Estimates, from a fitted model

Table. ML-estimated total thermal conductivity [W/m·K].
Ba9Zr3Ge2Se19: 0.52
Ga0.1Cd0.9S: 4.95
Hg0.52Mn0.48Te: 1.16
AlInAs2: 8.0
Sc0.26Yb1.74Si2O7: 4.07
Sr4Si3S10 [Fmmm]: 1.36
V6ErS8 [R-3]: 2.85
BaBi2Se4: 0.61